| compound | space group | system | functional | remark | result |
|---|---|---|---|---|---|
| LuNbFe₈B₂ | P6/mmm, no. 191 | - | ML-r2SCAN | - | incompressibility 169 GPa |
| Sc₂O₃ (scandium oxide) | C2/m, no. 12 | zirconium atom occupying a scandium lattice site (ZrSc) | ML-HSE06 | further charges may be stable | trap level Et − Ev (+1/0) 4.80 eV |
| Ba₂AuGa₃ | Fmmm, no. 69 | - | ML-r2SCAN | - | ħω_p 3.11 eV |
| CuBSe₂(103) (I4̄2d)/HfO₂(101) (P4₂/nmc), lattice match 2 | - | - | ML-r²SCAN+rVV10 with HSE06 band edges | - | band offset VBM(CuBSe₂) − VBM(HfO₂) 3.42 eV |
| amorphous Ge53Sn47 oxide | - | - | ML-r2SCAN | a learned potential made the glass | ε(0) 10.5 |
| Sr₃Y₂LuCu₂Ge₄ | Fmmm, no. 69 | - | ML-PBEsol | - | incompressibility 57 GPa |
| Zn₃As₂ (zinc arsenide) | P4₂/nmc, no. 137 | (201) surface plane | ML-r²SCAN+rVV10 | - | surface energy γ 0.62 J/m2 |
| CO₂ (carbon dioxide) | P4₂/nmc, no. 137 | oxygen diffusion via vacancies, ion charge: -2, path: the easiest | ML-r²SCAN on a learned potential's paths | - | migration energy barrier 0.79 eV |
| NaTcO₃ | Pnma, no. 62 | - | ML-r2SCAN | - | estimated band gap 0.00 eV |
| Cu(001) deposited on BaF₂(111) | - | - | ML-r²SCAN+rVV10 | this method failed a lab check | work of separation 0.51 J/m2 |
| ThCu4Zn | F-43m | - | ML-LDA | - | estimated band gap 0.00 eV |
| (112̄4) BaAgN surface | P6₃/mmc, no. 194 | - | ML-r²SCAN+rVV10 | - | surface energy γ 0.71 J/m2 |